Surrogate-model predictions

Compound; Functional; Remark; Work of separation [J/m2]
N-ended tungsten carbide-structured TaN(0001) covered by Ce(001); ML-estimated r²SCAN+rVV10; this method has passed no lab check, and failed one on pairs that react; 5.66
P21 HfZrO4(001) [ferroelectric hafnia (100)] on Fm-3m TbN(100); ML-estimated r²SCAN+rVV10; -; 1.82
P-3m1 TiTe2(0001) on R-3m Sb2Te2Se(0001); ML-estimated r²SCAN+rVV10; this method failed a lab check: work of separation; 0.25
YPt₃(111) on an YPO₄(110) substrate; ML-estimated r²SCAN+rVV10; this method failed a lab check: work of separation; 1.46
hexagonal C(0001) on a Pb(111) substrate; ML-estimated r²SCAN+rVV10; -; 0.26
Ni₃Sn₄(100) on a Nb₃Si(100) substrate; ML-estimated r²SCAN+rVV10; -; 3.7
Fm-3m Au(110) on Pm-3m YbIn(100); ML-estimated r²SCAN+rVV10; -; 3.06
P6/mmm YCu5(10-10) on Fm-3m GeTe(111); ML-estimated r²SCAN+rVV10; this method failed a lab check: work of separation; 2
BaO₂(001) on a Li₂O(111) substrate; ML-estimated r²SCAN+rVV10; -; 0.41
Zr₂InN(101̄0) on a KO(110) substrate; ML-estimated r²SCAN+rVV10; this method failed a lab check: work of separation; 0.36
Mo₂N(001) covered by Pt₃Sn(111); ML-estimated r²SCAN+rVV10; this method has passed no lab check, and failed one on pairs that react; 3.18
MoGe₂(101) on a Ti(0001) substrate; ML-estimated r²SCAN+rVV10; -; 4.31
NbAs(001) on a TaIr₃(100) substrate; ML-estimated r²SCAN+rVV10; -; 5.3
hexagonal C(0001) on a Zr₂Si(101) substrate; ML-estimated r²SCAN+rVV10; -; 1.05
cubic La(100) on a LaCrO₃(001) substrate; ML-estimated r²SCAN+rVV10; this method failed a lab check: work of separation; 2.64
cubic La(110) on a BaNbO₃(100) substrate; ML-estimated r²SCAN+rVV10; -; 2.65
AgYTe₂(001) on a SiO₂(001) (I4̄2d) substrate; ML-estimated r²SCAN+rVV10; -; 1.59
CoGe₂(111) on a Cr₃C₂(100) substrate; ML-estimated r²SCAN+rVV10; -; 3.6
Co₂Si(001) on a Sc₂O₂S(0001) substrate; ML-estimated r²SCAN+rVV10; this method failed a lab check: work of separation; 0.99
Os(101̄1) on an AlF₃(0001) substrate; ML-estimated r²SCAN+rVV10; this method failed a lab check: work of separation; 0.54
Cd(101̄0) on a Ba₃As₂O₈(0001) substrate; ML-estimated r²SCAN+rVV10; this method failed a lab check: work of separation; 0.41
ZrAl₃(101) on a V₂AlC(0001) substrate; ML-estimated r²SCAN+rVV10; -; 3.75
PrMg(100) on a TiSb₂(110) substrate; ML-estimated r²SCAN+rVV10; -; 2.29
BiF₃(100) on a Bi₂Te₂Se(0001) substrate; ML-estimated r²SCAN+rVV10; -; 0.31
LuMg(100) on a TiAl₃(101) substrate; ML-estimated r²SCAN+rVV10; -; 2.98
YRh₂(110) on a LiI(110) substrate; ML-estimated r²SCAN+rVV10; this method failed a lab check: work of separation; 0.96
CsPbF₃(100) on a Na₂O(111) substrate; ML-estimated r²SCAN+rVV10; -; 0.58
Cr₃Si(110) on a ScPdSb(110) substrate; ML-estimated r²SCAN+rVV10; this method failed a lab check: work of separation; 3.28
ZrAl₃(101) on a CuAu₃(100) substrate; ML-estimated r²SCAN+rVV10; -; 3.38
IrGe(011) on a Cu₆Sn₅(001) substrate; ML-estimated r²SCAN+rVV10; -; 2.35
Sr₂Ge(100) on a TaBO₄(110) substrate; ML-estimated r²SCAN+rVV10; -; 0.96
Sb₂Te₃(0001) on an Y₃TaO₇(110) substrate; ML-estimated r²SCAN+rVV10; -; 0.36